a-NaSiTiOxNy (Na:Si:Ti = 70:17:13, O:N = 89:11) / ML-DFT (r2SCAN) (remark: a learned potential made the glass) / static dielectric constant 8.7
a-Ga0.33In0.31Sn0.24Si0.12O1.68 / ML-DFT (r2SCAN) (remark: a learned potential made the glass) / static dielectric constant 12.7
amorphous Zn75Ga16Sn9 oxide / ML-DFT (r2SCAN) (remark: a learned potential made the glass) / static dielectric constant 12.8
amorphous Al43Y34Hf14Ba9 oxide / ML-DFT (r2SCAN) (remark: a learned potential made the glass) / static dielectric constant 13.9
a-Si0.12Sb0.19Te0.15Se0.54 / ML-DFT (r2SCAN) (remark: a learned potential made the glass) / static dielectric constant 16.5
a-GeAlLiOxNy (Ge:Al:Li = 62:22:16, O:N = 95:5) / ML-DFT (r2SCAN) (remark: a learned potential made the glass) / static dielectric constant 8.0
a-La0.41Ti0.34Al0.25O1.67 / ML-DFT (r2SCAN) (remark: a learned potential made the glass) / static dielectric constant 20.2
a-Al0.88Nb0.12O1.62 / ML-DFT (r2SCAN) (remark: a learned potential made the glass) / static dielectric constant 10.3
amorphous Si59Cu41 oxynitride with 20% N / ML-DFT (r2SCAN) (remark: a learned potential made the glass) / static dielectric constant 7.14
amorphous Fe84Hf16 oxide / ML-DFT (r2SCAN) (remark: a learned potential made the glass) / static dielectric constant 16.4
amorphous Si$_{31.8}$Ta$_{1.3}$O$_{66.9}$ / ML-DFT (r2SCAN) (remark: a learned potential made the glass) / static dielectric constant 3.98
a-La0.09Si0.91 / ML-DFT (r2SCAN) (remark: a learned potential made the glass) / static dielectric constant 16.2
a-H-C-Si (35 at.% C and 15 at.% Si, balance H, density 2.321 g/cm³) / ML-DFT (r2SCAN) (remark: a learned potential made the glass) / static dielectric constant 6.28
a-Ge0.03Si0.05Te0.07Se0.85 / ML-DFT (r2SCAN) (remark: a learned potential made the glass) / static dielectric constant 9.2
amorphous Zr44Ge41Bi15 oxide / ML-DFT (r2SCAN) (remark: a learned potential made the glass) / static dielectric constant 15.7
amorphous Zn47Hf25P22Sb6 oxide / ML-DFT (r2SCAN) (remark: a learned potential made the glass) / static dielectric constant 12.0
amorphous Zr74Ta13Ge13 oxide / ML-DFT (r2SCAN) (remark: a learned potential made the glass) / static dielectric constant 20.8
a-In0.71Ca0.18Zn0.11O1.355 / ML-DFT (r2SCAN) (remark: a learned potential made the glass) / static dielectric constant 15.0
a-As0.48Sb0.13Se0.39 / ML-DFT (r2SCAN) (remark: a learned potential made the glass) / static dielectric constant 16.2
a-Hf0.27Si0.25Se0.48 / ML-DFT (r2SCAN) (remark: a learned potential made the glass) / static dielectric constant 14.2
a-Ti0.72In0.16Zr0.12O1.92 / ML-DFT (r2SCAN) (remark: a learned potential made the glass) / static dielectric constant 27.8
amorphous Nb73Ga27 oxide / ML-DFT (r2SCAN) (remark: a learned potential made the glass) / static dielectric constant 17.9
amorphous Bi57V43 oxide / ML-DFT (r2SCAN) (remark: a learned potential made the glass) / static dielectric constant 25.4
amorphous As53Ge11Si10Te26 / ML-DFT (r2SCAN) (remark: a learned potential made the glass) / static dielectric constant 17.1
a-As0.41Te0.37Se0.22 / ML-DFT (r2SCAN) (remark: a learned potential made the glass) / static dielectric constant 19.4
amorphous P55N45 at 2.652 g/cm³ / ML-DFT (r2SCAN) (remark: a learned potential made the glass) / static dielectric constant 10.4
amorphous Ta52Sn35Bi13 oxide / ML-DFT (r2SCAN) (remark: a learned potential made the glass) / static dielectric constant 17.8
a-Nb0.86Ge0.14O2.43 / ML-DFT (r2SCAN) (remark: a learned potential made the glass) / static dielectric constant 20.1
amorphous Co88Ta6Zn6 oxide / ML-DFT (r2SCAN) (remark: a learned potential made the glass) / static dielectric constant 14.1
a-Al0.79Y0.19Zr0.02O1.51 / ML-DFT (r2SCAN) (remark: a learned potential made the glass) / static dielectric constant 10.7
a-MgTaOxNy (Mg:Ta = 65:35, O:N = 28:72) / ML-DFT (r2SCAN) (remark: a learned potential made the glass) / static dielectric constant 16.7
a-HfSiMgOxNy (Hf:Si:Mg = 74:14:12, O:N = 77:23) / ML-DFT (r2SCAN) (remark: a learned potential made the glass) / static dielectric constant 18.2